Values estimated by a neural network for possibly hypothetical materials (not simulated directly)

## tetragonal Y₄PSb₃ in I4/mmm, interchange of one P atom and one Sb atom, charge: 0
ML-r²SCAN+rVV10 results
defect formation energy E_form of a closely spaced antisite pair: -0.03 eV

## rhombohedral AlGa₄Sb₅ in R3m, interchange of one Al atom and one Ga atom, charge: 0
ML-r²SCAN+rVV10 results
defect formation energy E_form of a closely spaced antisite pair: -0.04 eV

## hexagonal Zr₄Hf₃ in P6₃/m, interchange of one Zr atom and one Hf atom, charge: 0
ML-r2SCAN meta-GGA results
defect formation energy E_form of a closely spaced antisite pair: 0.22 eV

## tetragonal Ag₃Au₁₂Mn in P4/mmm, interchange of one Ag atom and one Au atom, charge: 0
ML-r2SCAN meta-GGA results
defect formation energy E_form of a closely spaced antisite pair: -0.07 eV

## orthorhombic Ge₂S₃ in Pnma, interchange of one S atom and one Ge atom, charge: 0
ML-r²SCAN+rVV10 results
defect formation energy E_form of a closely spaced antisite pair: 2.89 eV

## triclinic C₁₆H₁₂Ge₂N₈ in P-1, interchange of one C atom and one N atom, charge: 0
ML-r²SCAN+rVV10 results
defect formation energy E_form of a closely spaced antisite pair: 0.71 eV

## tetragonal RuCeAsN in P4/nmm, interchange of one Ce atom and one Ru atom, charge: 0
ML-r2SCAN meta-GGA results
defect formation energy E_form of a closely spaced antisite pair: 5.57 eV

## cubic SnCa₆O₈ in Fm-3m, interchange of one Ca atom and one Sn atom, charge: 0
ML-r2SCAN meta-GGA results
defect formation energy E_form of a closely spaced antisite pair: 2.19 eV

## Ba2Au in R-3m, Ba and Au on each other's sites, charge: 0
ML-r²SCAN+rVV10 results
defect formation energy E_form of a closely spaced antisite pair: 2.93 eV

## tetragonal Ca₅Si₄Pd₂Rh₃ in P-4, interchange of one Rh atom and one Pd atom, charge: 0
ML-r2SCAN meta-GGA results
defect formation energy E_form of a closely spaced antisite pair: 0.09 eV

## TaMoSb in P4/nmm, Sb and Mo on each other's sites, charge: 0
ML-r2SCAN meta-GGA results
defect formation energy E_form of a closely spaced antisite pair: 3.13 eV

## monoclinic MoV₂O₈ in Cm, interchange of one V atom and one Mo atom, charge: 0
ML-r2SCAN meta-GGA results
defect formation energy E_form of a closely spaced antisite pair: 0.10 eV

## TlScCl4 in C2/c, Sc and Tl on each other's sites, charge: 0
ML-r2SCAN meta-GGA results
defect formation energy E_form of a closely spaced antisite pair: 2.03 eV

## cubic Al₃InSb₄ in P-43m, interchange of one Al atom and one In atom, charge: 0
ML-r²SCAN+rVV10 results
defect formation energy E_form of a closely spaced antisite pair: -0.07 eV

## rhombohedral Ti₂O₂N in R-3m, interchange of one Ti atom and one N atom, charge: 0
ML-r2SCAN meta-GGA results
defect formation energy E_form of a closely spaced antisite pair: 8.53 eV

## orthorhombic RhPt₂₈Ir₃Ga₃₂ in Cmc2₁, interchange of one Rh atom and one Pt atom, charge: 0
ML-r2SCAN meta-GGA results
defect formation energy E_form of a closely spaced antisite pair: -0.14 eV

## triclinic diphosphorus triselenide in P-1, interchange of one P atom and one Se atom, charge: 0
ML-r²SCAN+rVV10 results
defect formation energy E_form of a closely spaced antisite pair: 1.88 eV

## monoclinic IrRbKFrF₆ in C2/c, interchange of one Rb atom and one K atom, charge: 0
ML-r2SCAN meta-GGA results
defect formation energy E_form of a closely spaced antisite pair: 0.18 eV

## rhombohedral V₄Ti₃C₇ in R3, interchange of one V atom and one C atom, charge: 0
ML-r2SCAN meta-GGA results
defect formation energy E_form of a closely spaced antisite pair: 6.98 eV

## monoclinic HgMgSe₂ in Cm, interchange of one Mg atom and one Hg atom, charge: 0
ML-r²SCAN+rVV10 results
defect formation energy E_form of a closely spaced antisite pair: -0.02 eV

## orthorhombic AuRh₂Bi₃Nb₂ in C222₁, interchange of one Bi atom and one Nb atom, charge: 0
ML-r2SCAN meta-GGA results
defect formation energy E_form of a closely spaced antisite pair: 2.31 eV

## hexagonal BeHoSi in P-6m2, interchange of one Be atom and one Ho atom, charge: 0
ML-r2SCAN meta-GGA results
defect formation energy E_form of a closely spaced antisite pair: 5.95 eV

## hexagonal Cd₂Ti in P6/mmm, interchange of one Cd atom and one Ti atom, charge: 0
ML-r2SCAN meta-GGA results
defect formation energy E_form of a closely spaced antisite pair: 1.09 eV

## monoclinic InPt₂Pd₄ in C2/m, interchange of one Pd atom and one Pt atom, charge: 0
ML-r2SCAN meta-GGA results
defect formation energy E_form of a closely spaced antisite pair: 0.00 eV